A fitted model's guesses for known or invented materials (not calculations)

| Crystal | Space group | System | Theory | Result |
|---|---|---|---|---|
| tetragonal calcium manganese fluoride CaMn2F6 | No. 136 | at 300 K | ML-r2SCAN+U | isotope-pure lattice thermal conductivity (LTC) 4.2 W/m·K |
| rhombohedral lanthanum copper oxide LaCuO2 | No. 167 | at 300 K | ML-r2SCAN | isotope-pure lattice thermal conductivity (LTC) 11.7 W/m·K |
| CeSbF5 | Pbcm | at 300 K | ML-r2SCAN | isotope-pure lattice thermal conductivity (LTC) 1.21 W/m·K |
| CaPo | P63/mmc | temperature: 300 | ML-r2SCAN+rVV10 | isotope-pure κ_ph at T = 300 K, averaged over directions (BTE, r2SCAN) 4.1 W/m·K |
| orthorhombic calcium cobalt boride CaCoB14 | No. 74 | - | ML-r2SCAN | isotope-pure κ_ph at T = 300 K, averaged over directions (BTE, r2SCAN) 27.1 W/m·K |
| orthorhombic gadolinium zinc oxide Gd2Zn2O5 | No. 62 | - | ML-r2SCAN+rVV10 | isotope-pure κ_ph at T = 300 K, averaged over directions (BTE, r2SCAN) 4.2 W/m·K |
| orthorhombic strontium hafnium sulfide Sr2HfS4 | No. 55 | at 300 K | ML-r2SCAN | isotope-pure lattice thermal conductivity (LTC) 2.32 W/m·K |
| monoclinic magnesium copper oxide MgCu2O3 | No. 9 | at 300 K | ML-r2SCAN | isotope-pure lattice thermal conductivity (LTC) 13.5 W/m·K |
| monoclinic Cu3CoGe2O6 | No. 12 | temperature: 300 | ML-r2SCAN | isotope-pure κ_ph at T = 300 K, averaged over directions (BTE, r2SCAN) 27.5 W/m·K |
| orthorhombic magnesium indium oxide Mg2In2O5 | No. 55 | temperature: 300 | ML-r2SCAN | isotope-pure κ_ph at T = 300 K, averaged over directions (BTE, r2SCAN) 7.3 W/m·K |
| monoclinic Sn2CaSrTe2O12 | No. 4 | - | ML-r2SCAN | isotope-pure κ_ph at T = 300 K, averaged over directions (BTE, r2SCAN) 4.7 W/m·K |
| cubic hafnium cadmium palladium oxide Hf2Cd3PdO9 | No. 215 | at 300 K | ML-r2SCAN | isotope-pure lattice thermal conductivity (LTC) 3.5 W/m·K |
| LiAgCdSiTe2S2 | C2 | temperature: 300 | ML-r2SCAN | isotope-pure κ_ph at T = 300 K, averaged over directions (BTE, r2SCAN) 1.38 W/m·K |
| orthorhombic potassium aluminum antimonide K3AlSb2 | No. 72 | temperature: 300 | ML-r2SCAN+rVV10 | isotope-pure κ_ph at T = 300 K, averaged over directions (BTE, r2SCAN) 0.95 W/m·K |
| Ca2GaPaO6 | P-1 | at 300 K | ML-r2SCAN | isotope-pure lattice thermal conductivity (LTC) 3.8 W/m·K |
| monoclinic indium iron copper oxide In2Fe3Cu2O9 | No. 5 | - | ML-r2SCAN+rVV10 | isotope-pure κ_ph at T = 300 K, averaged over directions (BTE, r2SCAN) 6.2 W/m·K |
| alpha-manganese orthogermanate | - | at 300 K | ML-r2SCAN+U | isotope-pure lattice thermal conductivity (LTC) 3.9 W/m·K |
| Na2Lu2S5 | Pc | temperature: 300 | ML-r2SCAN | isotope-pure κ_ph at T = 300 K, averaged over directions (BTE, r2SCAN) 1.49 W/m·K |
| LiMgSb | Pnma | at 300 K | ML-r2SCAN+rVV10 | isotope-pure lattice thermal conductivity (LTC) 3.4 W/m·K |
| In8TeSe8S3 | I41md | temperature: 300 | ML-r2SCAN+rVV10 | isotope-pure κ_ph at T = 300 K, averaged over directions (BTE, r2SCAN) 0.74 W/m·K |
| Mg4Te3Se | R3m | - | ML-r2SCAN | isotope-pure κ_ph at T = 300 K, averaged over directions (BTE, r2SCAN) 10.3 W/m·K |
| trigonal ZrBiBO5 | No. 144 | at 300 K | ML-r2SCAN | isotope-pure lattice thermal conductivity (LTC) 1.87 W/m·K |
| monoclinic sodium protactinium sulfide Na5PaS5 | No. 12 | - | ML-r2SCAN+rVV10 | isotope-pure κ_ph at T = 300 K, averaged over directions (BTE, r2SCAN) 2.89 W/m·K |
| orthorhombic strontium yttrium gallium telluride Sr2YGaTe5 | No. 36 | at 300 K | ML-r2SCAN+rVV10 | isotope-pure lattice thermal conductivity (LTC) 1.18 W/m·K |